- bilayer AlSiSe3: ML-r²SCAN+rVV10 (remark: this method failed a lab check) W$_{sep}$ 0.25 J/m²
- two-layer MoCrSO$_{6}$: ML-r²SCAN+rVV10 (remark: this method failed a lab check) W$_{sep}$ 0.43 J/m²
- two-layer SnP$_{2}$S$_{6}$: ML-r²SCAN+rVV10 (remark: this method failed a lab check) W$_{sep}$ 0.25 J/m²
- two-layer TaRuS$_{4}$: ML-r²SCAN+rVV10 (remark: this method failed a lab check) W$_{sep}$ 0.36 J/m²
- bilayer Re3Se4Cl: ML-r²SCAN+rVV10 (remark: this method failed a lab check) W$_{sep}$ 0.34 J/m²
- two-layer Fe$_{3}$S$_{4}$: ML-r²SCAN+rVV10 (remark: this method failed a lab check) W$_{sep}$ 0.38 J/m²
- two-layer ThS$_{2}$I$_{2}$: ML-r²SCAN+rVV10 (remark: this method failed a lab check) W$_{sep}$ 0.21 J/m²
- two-layer Na$_{2}$Pb(OH)$_{6}$: ML-r²SCAN+rVV10 (remark: this method failed a lab check) W$_{sep}$ 0.47 J/m²